# Neural-network predictions

Calculations on amorphous Al0.7Ho0.3O1.5 on 4H-SiC with ML-r²SCAN with hybrid band edges (remark: a learned potential made the glass; this method failed a lab check; 4f levels left out) yield a CBO (Al<sub>0.7</sub>Ho<sub>0.3</sub>O<sub>1.5</sub> − 4H-SiC) of 0.84 eV.
Calculations on the 3C-SiC/a-Gd<sub>2</sub>O<sub>3</sub> interface with ML-r²SCAN with hybrid band edges (remark: a learned potential made the glass; this method failed a lab check) yield a CBO (Gd<sub>2</sub>O<sub>3</sub> − 3C-SiC) of 2.58 eV.
Calculations on the 1L-MoSe<sub>2</sub>/a-Be<sub>0.9</sub>Ti<sub>0.1</sub>O<sub>1.1</sub> interface with ML-r²SCAN with hybrid band edges (remark: a learned potential made the glass; this method failed a lab check) yield a CBO (Be<sub>0.9</sub>Ti<sub>0.1</sub>O<sub>1.1</sub> − MoSe<sub>2</sub>) of 2.25 eV.
Calculations on the 1L-WS<sub>2</sub>/a-Si<sub>0.6</sub>Lu<sub>0.4</sub>O<sub>1.8</sub> interface with ML-r²SCAN with hybrid band edges (remark: a learned potential made the glass; this method failed a lab check) yield a CBO (Si<sub>0.6</sub>Lu<sub>0.4</sub>O<sub>1.8</sub> − WS<sub>2</sub>) of 2.34 eV.
Calculations on the Ge/a-Ni<sub>0.9</sub>Hf<sub>0.1</sub>O<sub>1.1</sub> interface with ML-r²SCAN with hybrid band edges (remark: a learned potential made the glass; this method failed a lab check) yield a CBO (Ni<sub>0.9</sub>Hf<sub>0.1</sub>O<sub>1.1</sub> − Ge) of 2.04 eV.
Calculations on amorphous Dy2Ti2O7 on GaN with ML-r²SCAN with hybrid band edges (remark: a learned potential made the glass; this method failed a lab check; 4f levels left out) yield a CBO (Dy<sub>2</sub>Ti<sub>2</sub>O<sub>7</sub> − GaN) of 1.06 eV.
With ML-r²SCAN with hybrid band edges, we obtain for the SiGe<sub>3</sub>/a-N<sub>0.8</sub>Zn<sub>0.2</sub>O<sub>2.2</sub> interface (remark: a learned potential made the glass; this method failed a lab check) a CBO (N<sub>0.8</sub>Zn<sub>0.2</sub>O<sub>2.2</sub> − SiGe<sub>3</sub>) of 2.39 eV.
Calculations on amorphous Ca0.6Ga0.4O1.2 on 4H-SiC with ML-r²SCAN with hybrid band edges (remark: a learned potential made the glass; this method failed a lab check) yield a CBO (Ca<sub>0.6</sub>Ga<sub>0.4</sub>O<sub>1.2</sub> − 4H-SiC) of -0.56 eV.
Calculations on the GaN/a-B<sub>0.6</sub>Sn<sub>0.4</sub>O<sub>1.24</sub>N<sub>0.31</sub> interface with ML-r²SCAN with hybrid band edges (remark: a learned potential made the glass; this method failed a lab check) yield a CBO (B<sub>0.6</sub>Sn<sub>0.4</sub>O<sub>1.24</sub>N<sub>0.31</sub> − GaN) of 1.19 eV.
Calculations on amorphous Al0.8Y0.2O1.29N0.14 on monolayer MoS2 with ML-r²SCAN with hybrid band edges (remark: a learned potential made the glass; this method failed a lab check) yield a CBO (Al<sub>0.8</sub>Y<sub>0.2</sub>O<sub>1.29</sub>N<sub>0.14</sub> − MoS<sub>2</sub>) of 2.52 eV.
With ML-r²SCAN with hybrid band edges, we obtain for the 4H-SiC/a-Nb<sub>0.6</sub>Si<sub>0.4</sub>O<sub>2.3</sub> interface (remark: a learned potential made the glass; this method failed a lab check) a CBO (Nb<sub>0.6</sub>Si<sub>0.4</sub>O<sub>2.3</sub> − 4H-SiC) of 0.26 eV.
With ML-r²SCAN with hybrid band edges, we obtain for the 3C-SiC/a-Nd<sub>0.6</sub>Ta<sub>0.4</sub>O<sub>1.16</sub>N<sub>0.5</sub> interface (remark: a learned potential made the glass; this method failed a lab check; 4f levels left out) a CBO (Nd<sub>0.6</sub>Ta<sub>0.4</sub>O<sub>1.16</sub>N<sub>0.5</sub> − 3C-SiC) of 1.85 eV.
With ML-r²SCAN with hybrid band edges, we obtain for the 3C-SiC/a-BeSrO<sub>2</sub> interface (remark: a learned potential made the glass; this method failed a lab check) a CBO (BeSrO<sub>2</sub> − 3C-SiC) of 2.84 eV.
With ML-r²SCAN with hybrid band edges, we obtain for the 4H-SiC/a-Be<sub>2</sub>Ta<sub>2</sub>O<sub>7</sub> interface (remark: a learned potential made the glass; this method failed a lab check) a CBO (Be<sub>2</sub>Ta<sub>2</sub>O<sub>7</sub> − 4H-SiC) of 0.54 eV.
With ML-r²SCAN with hybrid band edges, we obtain for amorphous Sc0.7Hf0.3O1.65 on monolayer WSe2 (remark: a learned potential made the glass; this method failed a lab check) a CBO (Sc<sub>0.7</sub>Hf<sub>0.3</sub>O<sub>1.65</sub> − WSe<sub>2</sub>) of 1.90 eV.
Calculations on the GaAs/a-Mg<sub>2</sub>Ta<sub>2</sub>O<sub>7</sub> interface with ML-r²SCAN with hybrid band edges (remark: a learned potential made the glass; this method failed a lab check) yield a CBO (Mg<sub>2</sub>Ta<sub>2</sub>O<sub>7</sub> − GaAs) of 1.76 eV.
With ML-r²SCAN with hybrid band edges, we obtain for the 1L-WS<sub>2</sub>/a-LuSmO<sub>3</sub> interface (remark: a learned potential made the glass; this method failed a lab check; 4f levels left out) a CBO (LuSmO<sub>3</sub> − WS<sub>2</sub>) of 3.00 eV.
With ML-r²SCAN with hybrid band edges, we obtain for amorphous Hf0.8Sc0.2O1.9 on 3C-SiC (remark: a learned potential made the glass; this method failed a lab check) a CBO (Hf<sub>0.8</sub>Sc<sub>0.2</sub>O<sub>1.9</sub> − 3C-SiC) of 2.48 eV.
Calculations on the 4H-SiC/a-Nd<sub>0.6</sub>Zr<sub>0.4</sub>O<sub>1.03</sub>N<sub>0.44</sub> interface with ML-r²SCAN with hybrid band edges (remark: a learned potential made the glass; this method failed a lab check; 4f levels left out) yield a CBO (Nd<sub>0.6</sub>Zr<sub>0.4</sub>O<sub>1.03</sub>N<sub>0.44</sub> − 4H-SiC) of -0.16 eV.
Calculations on the 4H-SiC/a-B<sub>2</sub>Sr<sub>2</sub>O<sub>5</sub> interface with ML-r²SCAN with hybrid band edges (remark: a learned potential made the glass; this method failed a lab check) yield a CBO (B<sub>2</sub>Sr<sub>2</sub>O<sub>5</sub> − 4H-SiC) of 0.64 eV.
With ML-r²SCAN with hybrid band edges, we obtain for the Si/a-Ta<sub>0.7</sub>N<sub>0.3</sub>O<sub>2.2</sub> interface (remark: a learned potential made the glass; this method failed a lab check) a CBO (Ta<sub>0.7</sub>N<sub>0.3</sub>O<sub>2.2</sub> − Si) of 0.46 eV.
With ML-r²SCAN with hybrid band edges, we obtain for the 4H-SiC/a-Sn<sub>0.9</sub>Sr<sub>0.1</sub>O<sub>1.9</sub> interface (remark: a learned potential made the glass; this method failed a lab check) a CBO (Sn<sub>0.9</sub>Sr<sub>0.1</sub>O<sub>1.9</sub> − 4H-SiC) of -1.85 eV.
Calculations on amorphous Al0.5Zr0.5O1.5N0.17 on GaSb with ML-r²SCAN with hybrid band edges (remark: a learned potential made the glass; this method failed a lab check) yield a CBO (Al<sub>0.5</sub>Zr<sub>0.5</sub>O<sub>1.5</sub>N<sub>0.17</sub> − GaSb) of 1.89 eV.
With ML-r²SCAN with hybrid band edges, we obtain for the 4H-SiC/a-Mg<sub>0.6</sub>Hf<sub>0.4</sub>O<sub>1.4</sub> interface (remark: a learned potential made the glass; this method failed a lab check) a CBO (Mg<sub>0.6</sub>Hf<sub>0.4</sub>O<sub>1.4</sub> − 4H-SiC) of 0.53 eV.
With ML-r²SCAN with hybrid band edges, we obtain for amorphous Al0.7Ga0.3O1.5 on monolayer MoS2 (remark: a learned potential made the glass; this method failed a lab check) a CBO (Al<sub>0.7</sub>Ga<sub>0.3</sub>O<sub>1.5</sub> − MoS<sub>2</sub>) of 1.40 eV.
Calculations on the Ge/a-Al<sub>0.9</sub>B<sub>0.1</sub>O<sub>1.5</sub> interface with ML-r²SCAN with hybrid band edges, after melting in r²SCAN (remark: this method failed a lab check) yield a CBO (Al<sub>0.9</sub>B<sub>0.1</sub>O<sub>1.5</sub> − Ge) of 2.99 eV.
With ML-r²SCAN with hybrid band edges, we obtain for amorphous Al0.7Ge0.3O0.66N0.66 on 4H-SiC (remark: a learned potential made the glass; this method failed a lab check) a CBO (Al<sub>0.7</sub>Ge<sub>0.3</sub>O<sub>0.66</sub>N<sub>0.66</sub> − 4H-SiC) of 0.13 eV.
Calculations on the Ga<sub>2</sub>AsP/a-Ta<sub>2</sub>O<sub>5</sub> interface with ML-r²SCAN with hybrid band edges (remark: a learned potential made the glass; this method failed a lab check) yield a CBO (Ta<sub>2</sub>O<sub>5</sub> − Ga<sub>2</sub>AsP) of 0.72 eV.
With ML-r²SCAN with hybrid band edges, we obtain for the Ga<sub>2</sub>AsSb/a-Al<sub>0.5</sub>Sr<sub>0.5</sub>O<sub>0.76</sub>N<sub>0.33</sub> interface (remark: a learned potential made the glass; this method failed a lab check) a CBO (Al<sub>0.5</sub>Sr<sub>0.5</sub>O<sub>0.76</sub>N<sub>0.33</sub> − Ga<sub>2</sub>AsSb) of 1.68 eV.
With ML-r²SCAN with hybrid band edges, we obtain for the InAlAs<sub>2</sub>/a-Ge<sub>2</sub>Sc<sub>2</sub>O<sub>7</sub> interface (remark: a learned potential made the glass; this method failed a lab check) a CBO (Ge<sub>2</sub>Sc<sub>2</sub>O<sub>7</sub> − InAlAs<sub>2</sub>) of 1.23 eV.
With ML-r²SCAN with hybrid band edges, we obtain for amorphous Nb0.7Ga0.3O2.2 on 3C-SiC (remark: a learned potential made the glass; this method failed a lab check) a CBO (Nb<sub>0.7</sub>Ga<sub>0.3</sub>O<sub>2.2</sub> − 3C-SiC) of 0.90 eV.
Calculations on the GaN/a-P<sub>0.7</sub>Ba<sub>0.3</sub>O<sub>2.05</sub> interface with ML-r²SCAN with hybrid band edges (remark: a learned potential made the glass; this method failed a lab check) yield a CBO (P<sub>0.7</sub>Ba<sub>0.3</sub>O<sub>2.05</sub> − GaN) of 3.82 eV.